Approximate values from a learned model for possibly hypothetical materials (not calculations).

Within ML-r2SCAN+U, Ba5V5O14 (C2/m) (remark: without LO-TO splitting) is found to have a highest phonon wavenumber at q = 0 (without LO–TO splitting) of 830 1/cm.